All values below are estimates from a machine-learned model of what the named method would give, not calculations or measurements. Some random noise has been added.

The ML-HSE06 prediction for the defect binding energy (pair and separate parts all uncharged, positive means bound) of the F_i defect and the Ag_Si substitutional defect side by side in SiGe, ordered as zinc blende (the real alloy is random) is 0.6 eV.
We report the ML-HSE06 total complex binding energy (summed formation energies of the neutral constituents minus that of the neutral cluster) for a vacant site bordered by two B and two N in substitutional positions in germanium as about 3.9 eV.
ML-HSE06 | Ga on a host lattice site next to Mn occupying one Ge site in Ge | neutral-pair binding energy (positive when the pair is more stable than its separate neutral parts) | 0.4 eV
At the ML-r2SCAN+rVV10 level, the work of separation for Bi(0001) on anti-CdI2-type Ta2C(01-12) with 2.9 atoms/nm² of Cl trapped beneath the film (remark: this method has passed no lab check, and failed one on pairs that react) is 1.0 J/m2.
If you need the defect-pair binding energy for a pair of adjacent defects in germanium comprising substitutional La and Sn at a site normally held by Ge (remark: all defects neutral), ML-HSE06 gives about 0.6 eV.
The value we adopt for the ML-r2SCAN interfacial dopant segregation energy of Zn on a host lattice site at the junction of Hf and Ge(001) (remark: an idealized interface) is -1.4 eV.
According to ML-HSE06, the pair binding strength (energy by which the neutral pair lies below its separate neutral constituents) for the nearest-neighbour configuration of one Zn atom in an interstitial position and the Y-on-Ge substitution in Ge (Fd-3m) equals about 3.3 eV.
Note that the ML-r2SCAN+rVV10 relaxed work of separation (cost per unit area of detaching the film, with the impurity on the more favourable face) for a film of Ti(0001) on CaF2(111) (fluorite structure) with H at a coverage of 0.75 ML at the interface (remark: this method failed a lab check: a work of adhesion's change between two substrates) is 0.7 J/m².
The ML-r2SCAN data give the best-site segregation energy (interface minus semiconductor interior) for B substituting for Si at the Si(001) face beneath a layer of amorphous Al2O3 (remark: an idealized interface; a learned potential made the glass) as -0.3 eV.
For the relaxed work of adhesion of Cu(111) on ZnTiO3(0001) (ilmenite structure) with 9.0e14 atoms/cm² of F between them (remark: not checked against measurements), ML-r2SCAN yields about 0.6 J/m².
The pair binding energy (energy of the isolated neutral defects minus that of the neutral pair) obtained with ML-HSE06 for an interstitial Li atom with an interstitial Hf atom as its nearest neighbour in zinc-blende ZnSe is about 0.6 eV.
The predicted pair binding strength (energy by which the neutral pair lies below its separate neutral constituents) for Ge with one Mo atom in an interstitial position sitting right next to Na at a site normally held by Ge, using ML-HSE06, is about 2.3 eV.
Turning to Sb substituting for O in the first coordination shell of substitutional Sn on the Si site in orthorhombic Si2N2O, the ML-HSE06 neutral-pair binding energy amounts to about 0.1 eV.
Entry for the P_O substitutional defect directly beside a single Zr interstitial in In2O3 (Ia-3) (remark: all defects neutral): ML-HSE06 defect-pair binding energy = about 1.74 eV.
The entry for the Gd5Si3 (relaxed from COD 1533596)/Ge(111) heterointerface hosting Zr at an interstitial site (remark: an idealized interface) records the ML-r2SCAN solute segregation energy (energy with the dopant at its preferred interface site less that with it in the semiconductor) as about -4.1 eV.
With ML-HSE06, the total binding energy for the Sn3SbV complex in germanium (remark: all defects neutral) is 2.83 eV.
Result for the W-on-Si substitution and vanadium occupying one Ge site side by side in SiGe (F-43m), ML-HSE06 level, neutral complex binding energy: 2.3 eV.
